Estimated by a model fitted to DFT

crystal	theory	remark	work of separation [J/m²]
Hf(0001)/YPd3(111) interface	ML-estimated r²SCAN+rVV10	-	3.8
CuInSe2(101)/NaCl(100) interface	ML-estimated r²SCAN+rVV10	-	0.19
ScAl3(111)/Ti3InN(100) interface	ML-estimated r²SCAN+rVV10	-	2.68
TiO(201)/LaYO3(001) interface	ML-estimated r²SCAN+rVV10	this method failed a lab check: work of separation	1.78
WSe2(0001)/SnF4(001) interface	ML-estimated r²SCAN+rVV10	-	0.2
Li3P(10-10)/Sb2Te2Se(0001) interface	ML-estimated r²SCAN+rVV10	-	0.38
P63/mmc NbSe2(0001) on P4/nmm AgLaOS(001)	ML-estimated r²SCAN+rVV10	this method failed a lab check: work of separation	0.9
Hf2Si(101)/Na2PtO2(011) interface	ML-estimated r²SCAN+rVV10	this method failed a lab check: work of separation	1.52
ScPt(111)/PdSb2(111) interface	ML-estimated r²SCAN+rVV10	-	2.93
Ta5Si3(110)/Ti3Al(10-10) interface	ML-estimated r²SCAN+rVV10	-	4.51
PdCu3(100)/Mo2B(001) interface	ML-estimated r²SCAN+rVV10	-	4.47
tetragonal YSi2(103)/Ti2AlC(0001) interface	ML-estimated r²SCAN+rVV10	-	3.62
C2/c Cu6Sn5(001) on Pm-3m NdHg(100)	ML-estimated r²SCAN+rVV10	-	2.59
Pm-3m TbMg(110) on Cmcm Fe3Al2Si4(021)	ML-estimated r²SCAN+rVV10	-	2.7
TbHg(100)/ZnAl2S4(100) interface	ML-estimated r²SCAN+rVV10	this method failed a lab check: work of separation	3
Fm-3m Co(110) on R-3m KPrS2(10-14)	ML-estimated r²SCAN+rVV10	this method failed a lab check: work of separation	1.31
P42/mnm TaO2(110) on Cmc21 K2S3(010)	ML-estimated r²SCAN+rVV10	this method failed a lab check: work of separation	1.32
I4/mmm NbGa3(001) on I41/amd WB(112)	ML-estimated r²SCAN+rVV10	-	3.71
CoB(210)/CoPt(100) interface	ML-estimated r²SCAN+rVV10	-	4.27
P63/mmc Zr(0001) on Pnma LaFeO3(110)	ML-estimated r²SCAN+rVV10	this method failed a lab check: work of separation	3.16
P63/mmc Lu(10-11) on Cmcm Zr3AlN(001)	ML-estimated r²SCAN+rVV10	-	2.88
Ni3Se2(10-11)/CuAl(001) interface	ML-estimated r²SCAN+rVV10	-	1.73
Pt2Si(100)/Cr5B3(112) interface	ML-estimated r²SCAN+rVV10	-	4.33
Pnma ZrPtGe(001) on P6222 TaGe2(10-10)	ML-estimated r²SCAN+rVV10	-	2.93